Surrogate-model predictions

According to surrogate r2SCAN+rVV10, a Ba(110)/ZrSi₂(001) stack (remark: this method has passed no lab check, and failed one on pairs that react) has a W_sep of 1.55 J/m².

At the surrogate r2SCAN+rVV10 level, a HfRu(100) [Pm3̄m]/CoSi(100) [P2₁3] stack shows a W_sep of 4.9 J/m².

At the surrogate r2SCAN+rVV10 level, Pnma Cr3C2(001) on Pm-3m YMg(110) shows a W_sep of 3.36 J/m².

At the surrogate r2SCAN+rVV10 level, I4/m Ti5Te4(110) on P63/mmc Zr2InN(0001) shows a W_sep of 2.21 J/m².

At the surrogate r2SCAN+rVV10 level, P63/mcm Hf5Ge3(10-10) on P21/m Ta2Se3(10-1) shows a W_sep of 2.05 J/m².

According to surrogate r2SCAN+rVV10, an YPt₃(110) [Pm3̄m]/ThRh₃(110) [Pm3̄m] stack has a W_sep of 4.89 J/m².

According to surrogate r2SCAN+rVV10, a SrIn₂P₂(0001) [P6₃/mmc]/BaGeF₆(112̄0) [R3̄m] stack has a W_sep of 0.45 J/m².

According to surrogate r2SCAN+rVV10, a Ca(111) [Fm3̄m]/Ti₃O(0001) [P3̄1c] stack has a W_sep of 2.2 J/m².

According to surrogate r2SCAN+rVV10, a Mo₅Si₃(101) [I4/mcm]/ZrIr₃(111) [Pm3̄m] stack has a W_sep of 4.98 J/m².

At the surrogate r2SCAN+rVV10 level, a Dy(101̄0) [P6₃/mmc]/Mg(0001) [P6₃/mmc] stack shows a W_sep of 1.53 J/m².

According to surrogate r2SCAN+rVV10, Fm-3m NbN(100) on Im-3m Ir3Ge7(100) has a W_sep of 1.88 J/m².

At the surrogate r2SCAN+rVV10 level, Cmc21 WP2(021) on I4/mmm In(001) shows a W_sep of 1.33 J/m².

According to surrogate r2SCAN+rVV10, an AuZn(110) [Pm3̄m]/ScSi(010) [Cmcm] stack has a W_sep of 2.38 J/m².

At the surrogate r2SCAN+rVV10 level, a MgF₂(101) [P4₂/mnm]/SrMg₂As₂(101̄1) [P3̄m1] stack shows a W_sep of 0.6 J/m².

According to surrogate r2SCAN+rVV10, a Pb(100) [Fm3̄m]/CaBr₂(100) [Pnnm] stack (remark: this method failed a lab check: work of separation) has a W_sep of 0.23 J/m².

At the surrogate r2SCAN+rVV10 level, a CsPbCl₃(110) [Pm3̄m]/SrTa₂O₆(001) [Pnma] stack shows a W_sep of 0.58 J/m².

According to surrogate r2SCAN+rVV10, a Ca(100) [Fm3̄m]/CuAl₂(101) [I4/mcm] stack has a W_sep of 1.88 J/m².

At the surrogate r2SCAN+rVV10 level, a LaMg₃(100) [Fm3̄m]/CaF₂(110) [Fm3̄m] stack (remark: this method failed a lab check: work of separation) shows a W_sep of 0.83 J/m².

According to surrogate r2SCAN+rVV10, a LaCuOS(001) [P4/nmm]/BaO₂(001) [I4/mmm] stack has a W_sep of 1.08 J/m².

According to surrogate r2SCAN+rVV10, a CoSi(111) [P2₁3]/Ti₃B₄(001) [Immm] stack has a W_sep of 4.29 J/m².

At the surrogate r2SCAN+rVV10 level, a HfTe₅(010) [Cmcm]/VNi₃(001) [I4/mmm] stack shows a W_sep of 1.73 J/m².

At the surrogate r2SCAN+rVV10 level, P4/mmm MnAl(001) on Cmcm HfGe2(010) shows a W_sep of 3.32 J/m².

At the surrogate r2SCAN+rVV10 level, a ZrB₁₂(111) [Fm3̄m]/YFeO₃(110) [Pnma] stack (remark: this method failed a lab check: work of separation) shows a W_sep of 2.26 J/m².

According to surrogate r2SCAN+rVV10, a Cu₆Sn₅(110) [C2/c]/TaNi₃(100) [Pmmn] stack has a W_sep of 2.93 J/m².